Machine-learning estimates, not calculations

P6_3/mmc rhenium(0001)/Pcca BiGaO3(010)
functional: estimated r2SCAN+rVV10
remark: this method failed a lab check: work of separation
separation work: 0.79 J/m^2